{"compound": "cubic CoGeZn", "space_group": "F-43m, no. 216", "method": "ML-r2SCAN", "bulk resistivity at room temperature [micro-ohm cm]": 12.4}